monoclinic Co₂NiF₅ (C2/c, no. 15) | ML-r2SCAN+U shifted to the HSE06 gap | refractive index at a wavelength of 589 nm: 1.61
Cs2BrCl3 (C2/c) | ML-r2SCAN+rVV10 shifted to the HSE06 gap | refractive index at a wavelength of 589 nm: 1.88
monoclinic ZnH₅Se₅IN₆O (P2₁/c, no. 14) | ML-r2SCAN+rVV10 shifted to the HSE06 gap | refractive index at a wavelength of 589 nm: 2.30
triclinic C₁₈H₁₃Cl₂N₃OW (P1̄, no. 2) | ML-r2SCAN+rVV10 shifted to the HSE06 gap | refractive index at a wavelength of 589 nm: 2.20
orthorhombic PuU₇Pd₇RuO₂₄ (C222₁, no. 20) | ML-r2SCAN+U shifted to the HSE06 gap | refractive index at a wavelength of 589 nm: 3.13
triclinic ZrMn₄Fe₃Te₃O₉ (P1, no. 1) | ML-r2SCAN+U shifted to the HSE06 gap | refractive index at a wavelength of 589 nm: 2.91
Tl4CeSe4 (C2/m) | ML-r2SCAN+rVV10 shifted to the HSE06 gap | refractive index at a wavelength of 589 nm: 3.69
orthorhombic Ra₂GaBiTe₈Se₉ (Cmc2₁, no. 36) | ML-r2SCAN+rVV10 shifted to the HSE06 gap | refractive index at a wavelength of 589 nm: 4.37
NaCeCsTe3 (Cmcm) | ML-r2SCAN+rVV10 shifted to the HSE06 gap | refractive index at a wavelength of 589 nm: 2.96
monoclinic In(NH₃)₂S₄ (P2₁, no. 4) | ML-r2SCAN+rVV10 shifted to the HSE06 gap | refractive index at a wavelength of 589 nm: 2.14
triclinic RbLi₂SiF₈ (P1̄, no. 2) | ML-r2SCAN shifted to the HSE06 gap | refractive index at a wavelength of 589 nm: 1.41
monoclinic CoTeBr (P2₁/c, no. 14) | ML-r2SCAN+rVV10 shifted to the HSE06 gap | refractive index at a wavelength of 589 nm: 4.22
monoclinic P₁₃H₁₂N₂O₂ (P2/c, no. 13) | ML-r2SCAN+rVV10 shifted to the HSE06 gap | refractive index at a wavelength of 589 nm: 2.32
trigonal BaMg₆SiSn₃Se₁₅ (P31m, no. 157) | ML-r2SCAN shifted to the HSE06 gap | refractive index at a wavelength of 589 nm: 2.83
trigonal ScTlTeO₆ (P3̄1c, no. 163) | ML-r2SCAN shifted to the HSE06 gap | refractive index at a wavelength of 589 nm: 2.15
monoclinic ZnNiFeGaO₅ (Pm, no. 6) | ML-r2SCAN+U shifted to the HSE06 gap | refractive index at a wavelength of 589 nm: 2.14